Estimates, from a fitted model

ML-estimated volume per atom [Å³ per atom]:
Hf₃Cd₃NaCl₂₀: 27.0
ZnH₅Pr₀.₂₅C₄.₇₅SNO₃: 11.48
CaFeIr2O6: 11.29
GeMn₂F₈ (space group Pbca): 13.28
NaSnAu₂: 20.7
LuMnFe5O10: 11.22
H4TeI2O3: 17.87
Ni0.8Pd2Pt1.2Pb: 15.69
Sc₃Ga₅O₁₂: 10.70
CdH14C6N4O12 (space group P-1): 9.67
HoOs₂Sn₂: 20.1
Na2MgMnC6Bi6 (space group P21/c): 21.7
Sr₇Mg₃Be₂Sb₃N₅: 21.3
Na1.8K0.2HgO2: 16.29
Nb₃SnSe₆: 22.7
Li₂C₆O₅N₃H₁₇S₂: 9.33
SrNiBr₄: 28.6
DyB₂C: 10.95
NaScSiO3F2: 12.00
Ba₂CuGe₃: 27.0
AgNa₂C₃N₂: 16.90
LiGa₂: 17.06
AgSnAsS₃: 23.0
Gd₆MnAl₇Fe₂Ge₄: 19.46